Values estimated by a neural network for materials that may not exist (not calculations).

| compound | space group | theory | remark | result |
|---|---|---|---|---|
| LaHfTa$_{3}$O$_{11}$ | C2, #5 | ML-r²SCAN | - | mean electron mass 2.53 electron masses |
| GdSc3(BO3)4 | R32 | ML-r²SCAN | without LO-TO splitting | top optical phonon 1306 cm⁻¹ |
| BiRuIrTeSe$_{2}$(102) surface | Pc, #7 | ML-r²SCAN | - | surface energy 0.98 J/m² |
| junction between PbTiO$_{3}$ and PbSnO$_{3}$ on a (001) Ba$_{0.5}$Sr$_{0.5}$Zr$_{0.75}$Sn$_{0.25}$O$_{3}$ substrate | - | an ML model of a dielectric-dependent hybrid with spin–orbit coupling | this method failed a lab check | hole barrier from the first layer into the second 0.53 eV |